WV [Pm-3m] by ML-PBEsol+SOC -> resistivity at 300 K 8.8 μΩ cm